Estimates for ideal, clean interfaces

Crystal & Method & Remark & W$_{sep}$ [J m⁻²] \\
\hline
cubic Pb (111) on orthorhombic Pd$_7$Se$_4$ (110) & ML-r2SCAN+rVV10 & - & 1.9 \\
Pm-3m TbHg(110) on Pnma Ru2Si(100) & ML-r2SCAN+rVV10 & - & 3.7 \\
Fm-3m Co2FeAl(110) on I4/mmm Sr2ZnN2(001) & ML-r2SCAN+rVV10 & this method failed a lab check: work of separation & 1 \\
hexagonal Zr$_2$InN (0001) on rhombohedral KLaO$_2$ (10$\bar{1}$4) & ML-r2SCAN+rVV10 & this method failed a lab check: work of separation & 0.8 \\
P6/mmm NbB2(0001) on Cmcm ZrSi2(010) & ML-r2SCAN+rVV10 & - & 5.4 \\
cubic Ta (110) on rhombohedral RbLuS$_2$ (10$\bar{1}$4) & ML-r2SCAN+rVV10 & this method failed a lab check: work of separation & 1.2 \\
R-3m PtCoO2(01-12) on Fm-3m ThGe(100) & ML-r2SCAN+rVV10 & - & 2.6 \\
hexagonal Mo$_2$GaC (0001) on monoclinic SrAl$_4$O$_7$ (100) & ML-r2SCAN+rVV10 & this method failed a lab check: work of separation & 1.8 \\
orthorhombic ZnSiN$_2$ (100) on orthorhombic Cu$_2$HgSiS$_4$ (010) & ML-r2SCAN+rVV10 & - & 1 \\
hexagonal ZrB$_2$ (0001) on orthorhombic YGe (001) & ML-r2SCAN+rVV10 & - & 3 \\
P-4m2 HgCdTe2(112) [zincblende (110)] on Fm-3m ZrO2(110) & ML-r2SCAN+rVV10 & - & 0.5 \\
orthorhombic ScSi (010) on orthorhombic VB (010) & ML-r2SCAN+rVV10 & - & 3.2 \\
rhombohedral RbErS$_2$ (10$\bar{1}$4) on tetragonal BaTiO$_3$ (210) & ML-r2SCAN+rVV10 & - & 1.4 \\
hexagonal Co (0001) on hexagonal MoSe$_2$ (0001) & ML-r2SCAN+rVV10 & this method failed a lab check: work of separation & 1.1 \\
cubic MgAl$_2$O$_4$ (100) on cubic GaAs (100) & ML-r2SCAN+rVV10 & - & 2.2 \\
cubic Ir (110) on tetragonal AlInP$_2$ (100) [zincblende (110)] & ML-r2SCAN+rVV10 & this method failed a lab check: work of separation & 3.4 \\
cubic ScF$_3$ (100) on orthorhombic SiSe$_2$ (110) & ML-r2SCAN+rVV10 & - & 0.3 \\
orthorhombic ScGe (111) on rhombohedral SrCN$_2$ (01$\bar{1}$2) & ML-r2SCAN+rVV10 & this method failed a lab check: work of separation & 0.8 \\
Pnma SnSe(100) on P21 Te2O5(10-1) & ML-r2SCAN+rVV10 & - & 0.7 \\
P63/m Nb3Se4(10-10) on P4/mbm Hf3Ge2(110) & ML-r2SCAN+rVV10 & - & 1.9 \\
rhombohedral Pt$_3$Te$_4$ (0001) on cubic Cu (111) & ML-r2SCAN+rVV10 & - & 1.5 \\
P213 CoSi(100) on P63/mmc CrSb(0001) & ML-r2SCAN+rVV10 & - & 2.9 \\
orthorhombic CrB (010) on hexagonal SrAg$_5$ (0001) & ML-r2SCAN+rVV10 & - & 2.6 \\
Pm-3m CsPbBr3(100) on P42/ncm AuBr(001) & ML-r2SCAN+rVV10 & - & 0.3 \\
cubic CoS$_2$ (100) on cubic K$_3$OI (100) & ML-r2SCAN+rVV10 & this method failed a lab check: work of separation & 0.8 \\
cubic YZn (100) on orthorhombic TiGe$_2$ (010) & ML-r2SCAN+rVV10 & - & 2.7 \\
cubic LaPb$_3$ (110) on orthorhombic Ni$_2$Ge (100) & ML-r2SCAN+rVV10 & - & 2 \\
tetragonal PbTiO$_3$ (100) on cubic AlP (110) & ML-r2SCAN+rVV10 & - & 1.2 \\
cubic TmAu (110) on tetragonal W$_5$Si$_3$ (101) & ML-r2SCAN+rVV10 & - & 3.2 \\
Fm-3m HfN(100) on P4/mbm Nb3Si2(100) & ML-r2SCAN+rVV10 & - & 2.5 \\
rhombohedral LaCuO$_3$ (01$\bar{1}$2) on orthorhombic FeP$_2$ (101) & ML-r2SCAN+rVV10 & this method failed a lab check: work of separation & 4 \\
tetragonal Cu$_2$HgSiTe$_4$ (001) on cubic BP (100) & ML-r2SCAN+rVV10 & - & 1.4 \\